These calculated values have been blurred a little, so none is exact.

For reference, the approximate r2SCAN migration barrier Em in the [0 0 1] direction for Sn-vacancy-assisted migration of Sn-site Ga in tetragonal tin(IV) oxide (P42/mnm, rutile, charge state -5) (remark: r2SCAN's barrier changed by -0.32 eV from the smaller supercell to the larger, so it may not be converged in the cell's size; The guest and the vacancy have formal charges of one sign, so they may repel, and be kept together only by the definition) is 1.9 eV.
Within approximate r2SCAN, the impurity energy on the Ga sublattice in the fourth atomic plane of GaSb, referenced to the principal interfacial site for InAs on (001) GaSb with B substitution for Ga at the interface (1.33×10¹⁴ cm⁻²) comes to 0.06 eV.
Note on Sc replacing Ga or In at the interface of In0.25Ga0.75As grown on GaAs(001) (0.78×10¹⁴ cm⁻²): E(solute at interface) − E(solute in bulk In0.25Ga0.75As) with approximate r2SCAN is about 0.17 eV.
The approximate r2SCAN functional places the pair binding energy (positive if bound) for (S_N–Y_Al)⁺¹ formed from S_N⁺¹ + Y_Al⁰ for S on N's site next to Y on Al's site in wurtzite AlN (P63mc) at -0.4 eV.
The pair binding energy (positive if bound) for neutral defects that approximate HSE06 assigns to a B-site vacancy adjacent to a Si atom occupying a B lattice site (V_B–Si_B) in cubic boron monoarsenide (F-43m) is about 1.79 eV.
We report the approximate r²SCAN+rVV10 unrelaxed work of adhesion for Bi2Se3 monolayer supported on Pd(111) (remark: the sheet didn't stay whole) as about 1.79 J m⁻².
Entry for H at an interstitial site adjacent to a La atom occupying a Hf lattice site (H_i–La_Hf) in monoclinic hafnium(IV) oxide (remark: the host may rearrange around La_Hf–H_i(+2)): approximate HSE06 ε(+1/+2) − Ev = -0.24 eV.
Next is As in the W matrix (T = 550 K), where approximate r2SCAN puts the E_seg,min at -2.52 eV.
Method: approximate HSE06; property: ΔE_seg (bulk Si → interface); structure: Ga in place of Ge or Si at the interface of Ge on Si(111) (1.95×10¹⁴ per cm²); value: -0.47 eV.
Result for Ga on Zr's site next to Ta on Zr's site in monoclinic ZrO2 (P21/c), approximate PBE0 level, pair binding energy (positive if bound) for (Ga_Zr–Ta_Zr)⁰ formed from Ga_Zr⁻¹ + Ta_Zr⁺¹: 0.6 eV.
In the case of the interface between Ta2B and F-terminated diamond(111) (remark: this method failed its lab check), the hole injection barrier from approximate r²SCAN with HSE06 band edges is about 4.72 eV.
Approximate HSE06 puts the pair binding energy (positive if bound) for (C_O–W_In)⁺⁶ formed from C_O⁺⁴ + W_In⁺³ + e⁻ for C on O's site next to W on In's site in bixbyite In2O3 (Ia-3) (remark: C_O–W_In(+6) has rearranged away from the named sites; the host may rearrange around C_O–W_In(+6); C_O–W_In(+6) may not be converged; the host may rearrange around C_O(+4); a level of C_O–W_In may be missing) at -2.37 eV.
Modelling a MoTe2/CdPSe3 heterobilayer with approximate r²SCAN+rVV10 with HSE06 band edges, one finds that the CBO (MoTe2 relative to CdPSe3) is 0.37 eV.
The approximate r2SCAN result for the energy change on moving the impurity from the interior of In0.5Ga0.5As to the interior of In0.5Al0.5As of In0.5Al0.5As on (001) In0.5Ga0.5As with N substitution for As at the interface (1.44×10¹⁴ cm⁻²) is -0.7 eV.
Note on a Σ11(113) GB in Co with substitutional Si at the compressed site: grain boundary segregation energy per defect with approximate r²SCAN (Ansatz, grain ang: 15, mesh ang: 45, relaxed ang: 10) is 0.16 eV.
The approximate HSE06 value of the pair binding energy (positive if bound) for neutral defects for interstitial Si adjacent to a Sn substitutional (Si_i–Sn_Si) in diamond cubic elemental silicon (Fd-3m) is -0.04 eV.
